formula & space group & theory & result \\
\hline
MgGa$_3$SbIrAu$_6$ & Pm, #6 & ML-DFT-r2SCAN & luminous transmittance of a 10 nm thick film 21.1 % \\
PdN$_2$F$_3$ & C2/m, #12 & ML-r2SCAN+rVV10 & tensile modulus 27.3 GPa \\